Machine-learning estimates, not calculations

Ag3Sn (001) [Pmmn]/Ta2Ni (110) [I4/mcm] / estimated r²SCAN+rVV10 / work of separation: 3.27 J/m^2
interface between Ni (001) and YB6 (111) (calcium hexaboride type) / estimated r²SCAN+rVV10 (remark: this method has passed no lab check, and failed one on pairs that react) / work of separation: 3.46 J/m^2
AuSn (0001) [P63/mmc]/TmMg (100) [Pm-3m] / estimated r²SCAN+rVV10 / work of separation: 3.44 J/m^2
Pnnm NiSb2(010) on Pm-3m TiRe(110) / estimated r²SCAN+rVV10 / work of separation: 2.69 J/m^2
Pm-3m ZrRh3(110) on Pnma YScO3(100) / estimated r²SCAN+rVV10 (remark: this method failed a lab check: work of separation) / work of separation: 2.17 J/m^2
NaYS2 (0001) [R-3m]/NaHoS2 (10-11) [R-3m] / estimated r²SCAN+rVV10 / work of separation: 0.75 J/m^2
Fm-3m Pt(111) on Fm-3m Mg2Sn(111) / estimated r²SCAN+rVV10 (remark: this method failed a lab check: work of separation) / work of separation: 2.48 J/m^2
W2B (211) [I4/mcm]/FePd (101) [P4/mmm] / estimated r²SCAN+rVV10 / work of separation: 4.39 J/m^2
MoC (10-10) [P-6m2]/ScNiBi (110) [F-43m] / estimated r²SCAN+rVV10 (remark: this method failed a lab check: work of separation) / work of separation: 2.92 J/m^2
HfN (100) [Fm-3m]/HfB12 (100) [Fm-3m] / estimated r²SCAN+rVV10 / work of separation: 2.99 J/m^2
Nb3Te4 (10-10) [P63/m]/Pd7Se2 (001) [P21/c] / estimated r²SCAN+rVV10 / work of separation: 1.9 J/m^2
Dy2O3 (110) [Ia-3]/CuCl (110) [F-43m] / estimated r²SCAN+rVV10 / work of separation: 1.11 J/m^2